Surrogate-model predictions

| formula | functional | remark | result |
|---|---|---|---|
| tetragonal FePt (001)/cubic HoTl (100) junction | ML-predicted r²SCAN+rVV10 | - | work of separation per unit area 4.1 J/m^2 |
| cubic Co2MnGa (110)/tetragonal V3B2 (100) junction | ML-predicted r²SCAN+rVV10 | - | work of separation per unit area 4.91 J/m^2 |
| CsCl-type HoHg (110)/hexagonal TaB2 (10-11) junction | ML-predicted r²SCAN+rVV10 | - | work of separation per unit area 2.48 J/m^2 |
| cubic ScPd3 (110)/tetragonal CaO2 (001) junction | ML-predicted r²SCAN+rVV10 | this method failed a lab check: work of separation | work of separation per unit area 4.17 J/m^2 |
| hcp Er (10-10)/cubic BaO (100) junction | ML-predicted r²SCAN+rVV10 | this method failed a lab check: work of separation | work of separation per unit area 1.24 J/m^2 |
| P4/mmm FePt(001) on I-42d CuInTe2(001) | ML-predicted r²SCAN+rVV10 | this method failed a lab check: work of separation | work of separation per unit area 2.15 J/m^2 |
| α-ThSiO4 (100)/rhombohedral LiRhO2 (0001) junction | ML-predicted r²SCAN+rVV10 | - | work of separation per unit area 0.83 J/m^2 |
| Pm-3m YAg(100) on I4/mmm Ca4Sb2O(001) | ML-predicted r²SCAN+rVV10 | this method failed a lab check: work of separation | work of separation per unit area 1.02 J/m^2 |
| hexagonal LaGa2 (0001)/cubic HoTl (110) junction | ML-predicted r²SCAN+rVV10 | - | work of separation per unit area 2.2 J/m^2 |
| Sc(0001) on Al2O3(100) (β-gallia structure) | ML-predicted r²SCAN+rVV10 | this method failed a lab check: a work of adhesion's change between two substrates | interface separation energy 1.42 J/m^2 |
| Im-3m Nb(110) on Pm-3m ScPt(111) | ML-predicted r²SCAN+rVV10 | - | work of separation per unit area 3.42 J/m^2 |
| hexagonal TaSi2 (0001)/α-BiTaO4 (010) junction | ML-predicted r²SCAN+rVV10 | this method failed a lab check: work of separation | work of separation per unit area 1.1 J/m^2 |
| tetragonal Hf2Si (101)/tetragonal Ba2HfS4 (110) junction | ML-predicted r²SCAN+rVV10 | this method failed a lab check: work of separation | work of separation per unit area 1.62 J/m^2 |
| P42/mnm TiO2(101) on P42/mnm GeO2(110) | ML-predicted r²SCAN+rVV10 | - | work of separation per unit area 1.05 J/m^2 |
| antiperovskite Ti3AlN (111)/trigonal Tm2O2S (0001) junction | ML-predicted r²SCAN+rVV10 | this method failed a lab check: work of separation | work of separation per unit area 2.63 J/m^2 |
| Im-3m V(100) on P21/m NbSe3(001) | ML-predicted r²SCAN+rVV10 | - | work of separation per unit area 3.33 J/m^2 |
| tetragonal Zr9S2 (001)/orthorhombic V3B4 (001) junction | ML-predicted r²SCAN+rVV10 | - | work of separation per unit area 4.51 J/m^2 |
| hexagonal Co (0001)/α-BiNbO4 (110) junction | ML-predicted r²SCAN+rVV10 | this method failed a lab check: work of separation | work of separation per unit area 1.72 J/m^2 |
| D022 NbGa3 (101)/cubic KBr (110) junction | ML-predicted r²SCAN+rVV10 | this method failed a lab check: work of separation | work of separation per unit area 0.52 J/m^2 |
| monoclinic Y2GeO5 (20-1)/ε-GaSe (0001) junction | ML-predicted r²SCAN+rVV10 | - | work of separation per unit area 0.37 J/m^2 |
| orthorhombic ZrSi (111)/rhombohedral LiTaO3 (11-20) junction | ML-predicted r²SCAN+rVV10 | this method failed a lab check: work of separation | work of separation per unit area 1.42 J/m^2 |